Estimates for ideal, clean interfaces

crystal; method; remark; work of separation [J/m²]
KCuO2(010) (Cmcm) with a ZrC(100) (Fm-3m) overlayer; ML-estimated r²SCAN+rVV10; this method failed a lab check: work of separation; 0.29
Ir(111) (Fm-3m) with a Nb5Si3(100) (I4/mcm) overlayer; ML-estimated r²SCAN+rVV10; -; 4.92